Estimated by a model fitted to DFT

Task: estimate the surrogate r2SCAN+rVV10 result for P213 CoSi(100) on P3m1 CuScS2(11-20) (remark: this method failed a lab check: work of separation).
Answer: work of separation 1.8 J/m²

Task: estimate the surrogate r2SCAN+rVV10 result for a CrB-type NiB(010)/orthorhombic Ag3Sn(001) stack.
Answer: work of separation 2.1 J/m²

Task: estimate the surrogate r2SCAN+rVV10 result for a rhombohedral BaSnF6(01-12)/tetragonal Zr3GeO8(001) stack.
Answer: work of separation 1.1 J/m²

Task: estimate the surrogate r2SCAN+rVV10 result for a monoclinic Co2Al9(011)/cubic YZn(110) stack.
Answer: work of separation 2.7 J/m²

Q: What does surrogate r2SCAN+rVV10 give for a tetragonal Sr2TiO4(001)/orthorhombic As2O5(100) stack?
A: The work of separation is 1.5 J/m².

Q: What does surrogate r2SCAN+rVV10 give for a hexagonal Hf(0001)/rhombohedral GaBO3(10-14) stack (remark: this method failed a lab check: work of separation)?
A: The work of separation is 2.7 J/m².

Q: What does surrogate r2SCAN+rVV10 give for an orthorhombic Zr3AlN(001)/monoclinic BiScO3(010) stack (remark: this method failed a lab check: work of separation)?
A: The work of separation is 3.5 J/m².

Task: estimate the surrogate r2SCAN+rVV10 result for a hexagonal C(0001)/quartz-type AlAsO4(0001) stack (remark: this method failed a lab check: work of separation).
Answer: work of separation 0.3 J/m²

Q: What does surrogate r2SCAN+rVV10 give for a face-centered cubic Rh(110)/hexagonal WS2(0001) stack (remark: this method failed a lab check: work of separation)?
A: The work of separation is 1.7 J/m².

Task: estimate the surrogate r2SCAN+rVV10 result for the interface between Rh(111) and C(111) (diamond structure) (remark: this method failed its lab check).
Answer: work of separation 2.7 J/m²

Q: What does surrogate r2SCAN+rVV10 give for a TaN(10-10) [P-6m2]/orthorhombic HfSi2(010) stack?
A: The work of separation is 2.9 J/m².

Q: What does surrogate r2SCAN+rVV10 give for a tetragonal PaAs2(001)/tetragonal AgAuF4(100) stack (remark: this method failed a lab check: work of separation)?
A: The work of separation is 2.9 J/m².

Q: What does surrogate r2SCAN+rVV10 give for P42/mnm IrO2(110) on Fm-3m PtIn2(110)?
A: The work of separation is 2.5 J/m².

Task: estimate the surrogate r2SCAN+rVV10 result for a MoSi2-type OsAl2(001)/rhombohedral CuInO2(01-12) stack.
Answer: work of separation 2.4 J/m²

Task: estimate the surrogate r2SCAN+rVV10 result for the interface between Sb(0001) and HfC(110) (rock salt type) (remark: this method has passed no lab check, and failed one on pairs that react).
Answer: work of separation 1.9 J/m²

Q: What does surrogate r2SCAN+rVV10 give for P63mc CdBr2(0001) on Fd-3m ZnRh2O4(110)?
A: The work of separation is 0.9 J/m².

Task: estimate the surrogate r2SCAN+rVV10 result for a cubic K2O(111)/rhombohedral Al4C3(0001) stack.
Answer: work of separation 0.3 J/m²

Q: What does surrogate r2SCAN+rVV10 give for a tetragonal TiAl3(001)/SiO2(001) [P4_32_12] stack (remark: this method failed a lab check: work of separation)?
A: The work of separation is 2.5 J/m².

Q: What does surrogate r2SCAN+rVV10 give for the interface between CuAu(101) and BaWO4(001) (scheelite type) (remark: this method failed a lab check: a work of adhesion's change between two substrates)?
A: The work of separation is 0.6 J/m².

Q: What does surrogate r2SCAN+rVV10 give for Pm-3m LaPd3(111) on Pmmn TaNi3(100)?
A: The work of separation is 3.4 J/m².

Q: What does surrogate r2SCAN+rVV10 give for I41/amd ZrSiO4(100) on Pm-3m CsPbCl3(100)?
A: The work of separation is 0.9 J/m².

Task: estimate the surrogate r2SCAN+rVV10 result for an orthorhombic Mo2C(101)/1T-PtTe2(0001) stack.
Answer: work of separation 2.1 J/m²

Task: estimate the surrogate r2SCAN+rVV10 result for an orthorhombic Pd2B(010)/cubic PbS(100) stack (remark: this method failed a lab check: work of separation).
Answer: work of separation 1.2 J/m²

Task: estimate the surrogate r2SCAN+rVV10 result for an orthorhombic LaRh(010)/cubic Ir(110) stack.
Answer: work of separation 3.9 J/m²